These calculated values have been blurred a little, so none is exact.

For the interfacial segregation energy relative to bulk In₀.₅Ga₀.₅As for Sb replacing As at the interface between In₀.₅Al₀.₅As and the In₀.₅Ga₀.₅As(001) substrate (impurity sheet density 1.44×10¹⁴ cm⁻²), the approximate HSE06 value is 0.0 eV.
Based on approximate r²SCAN, the interfacial segregation energy (Si bulk reference) for substitutional C on Ge or Si sites at the Si₀.₇₅Ge₀.₂₅/Si(110) interface (impurity sheet density 0.6×10¹⁴ cm⁻²) (remark: the alloy is an ordered stand-in) is estimated at -0.03 eV.
The table lists the approximate r²SCAN interfacial segregation energy (Ge bulk reference) for Te replacing Ge or Si at the interface between Ge and the Si(001) substrate (impurity sheet density 0.84×10¹⁴ cm⁻²) as -0.13 eV.
The value we adopt for the approximate r²SCAN interfacial segregation energy relative to bulk Si₀.₅Ge₀.₅ of substitutional Al on Ge or Si sites at the Si₀.₅Ge₀.₅/Si(110) interface (impurity sheet density 1.19×10¹⁴ cm⁻²) (remark: the alloy is an ordered stand-in) is about 0.1 eV.
